Properties predicted by machine learning for possibly hypothetical materials (not simulated directly):

Crystal	Space group	Case	Method	Remark	Result
Ba₈Ca₄Ag₂PdPt₂Rh	R3m, No. 160	-	ML-r2SCAN	-	formation energy -0.41 eV per atom
LiSrCu₂Sb₂	Pma2, No. 28	-	ML-r2SCAN	-	plasma energy in r2SCAN 3.40 eV
Cd₂TcSnO₆	P2₁/c, No. 14	-	ML-HSEsol	-	formation energy -1.47 eV per atom
BaCu₂SnSe₄	I222, No. 23	-	ML-r2SCAN+rVV10	-	hole mass 0.54 m_e
RhPd₂(102) slab	I4/mmm, No. 139	-	ML-r2SCAN+rVV10	-	work function 5.02 eV
a-ZrO₂–SiO₂ (92 mol% ZrO₂, 8 mol% SiO₂)	-	-	ML-r2SCAN with HSE06's shift	a learned potential made the glass; this method failed a lab check	predicted Tauc gap 5.12 eV
amorphous Sb15Ge9As9Se67	-	-	ML-r2SCAN+D3	a learned potential made the glass	formation energy -0.11 eV/atom
Ca₂Pu₂Ag₂Mo₃O₁₈	P1̄, No. 2	-	ML-r2SCAN	-	hole mass 13.2 m_e
GaAs0.6875P0.3125/Al0.375Ga0.625As0.5P0.5 on GaAs(110)	-	-	ML-HSE06 with spin–orbit coupling	this method failed a lab check	electron barrier from the first layer into the second 0.16 eV
amorphous Ag6Bi79Se15	-	-	ML-r2SCAN+rVV10	a learned potential made the glass	formation energy -0.01 eV/atom
Cu₂Ga₂Te₃S	C2, No. 5	N substituting for S, in the growth that favours it most	ML-r2SCAN+rVV10 with HSE06 band edges	further charges may be stable	formation energy with Fermi level in mid gap 1.54 eV
1L-PtS₂ contacted by Sn(101)	-	-	ML-r2SCAN+rVV10 with HSE06 band edges	this method failed a lab check	electron barrier 0.78 eV
C₂₆H₂₂N₄O₁₀Zn₂	P1̄, No. 2	-	ML-r2SCAN+rVV10	-	mean lattice thermal conductivity with one isotope of each element at 300 K by the Boltzmann equation in r2SCAN 2.01 W/(m K)
1L-BiOI contacted by Rh(110)	-	-	ML-r2SCAN+rVV10 with HSE06 band edges	this method failed a lab check	electron barrier -0.43 eV
1L-GaSe contacted by graphite	-	-	ML-r2SCAN+rVV10	-	unrelaxed work of separation 0.28 J/m²
trigonal MgO₂H₂(0001)/cubic LuNiSb(100) interface, lattice match 3	-	-	ML-r2SCAN+rVV10 with HSE06 band edges	-	valence offset (film less substrate) -4.67 eV
Al7In16GaSb24	Pmn21	(110) surface, from the bulk band edges	ML-r2SCAN+rVV10	-	ionization energy 4.72 eV
Ra₃TeO₆	R3̄, No. 148	-	ML-r2SCAN	-	electronic permittivity by r2SCAN 3.68
AmCsBr₄(010) slab	P2₁2₁2₁, No. 19	-	ML-r2SCAN+rVV10	-	surface energy 0.24 J/m²
K4Ti3Ge3N8O18	Pbca	interstitial Ge	ML-r2SCAN with HSE06 band edges	further charges may be stable	transition level above valence band (+1/0) 2.75 eV
RuSe₂(101̄) slab	P2₁/m, No. 11	-	ML-r2SCAN+rVV10	-	ionization energy 5.10 eV
Hf₁₀Cu₇Pt₃C	P3̄1m, No. 162	-	ML-r2SCAN	-	predicted band gap 0.00 eV
RbFe(HPO4)F2	C2221	-	ML-HSE06	-	predicted band gap 4.12 eV
KMoO₂(NO₃)₃	C2/c, No. 15	migration of the K vacancy, ion charge: 1, path: the easiest	ML-HSE06 on a learned potential's paths	-	migration barrier 1.01 eV